Neural-network predictions.

We ran ML-DFT-HSE06 on a Va<sub>Cu</sub> center in CuGaTeSe (Cc) (remark: further charges may be stable) and found that its acceptor level (0/-1) above E<sub>v</sub> is 0.03 eV.

We ran ML-r²SCAN with HSE06 band edges on a Va<sub>S</sub> center in ordered AgIn<sub>0.5</sub>Ga<sub>0.5</sub>S<sub>2</sub> (I-4) (remark: further charges may be stable) and found that its acceptor level (0/-1) above E<sub>v</sub> is 1.75 eV.

We ran ML-r²SCAN+rVV10 with HSE06 band edges on a Ni<sub>Ti</sub> center in Cu<sub>2</sub>CdTiTe<sub>4</sub> (I-42m) (remark: further charges may be stable) and found that its acceptor level (0/-1) above E<sub>v</sub> is 0.43 eV.

When Nd on K's site in K2SnSe2S (Cm) is calculated with ML-DD-RSH-CAM (remark: further charges may be stable; 4f levels left out), the acceptor level (0/-1) above E<sub>v</sub> is 3.39 eV.